compound	functional	γ_int [J/m2]
Ni3B/CdSe(000-1) stack	ML-r2SCAN	1.33